Surrogate-model predictions

When orthorhombic Hf3AlN (001) grown on tetragonal TiAl (001) is calculated with ML-predicted r2SCAN+rVV10, the W_sep is 4.09 J/m2.
We ran ML-predicted r2SCAN+rVV10 on cubic NbC (100) grown on orthorhombic GeSe (100) (remark: this method failed a lab check: work of separation) and found that its W_sep is 0.71 J/m2.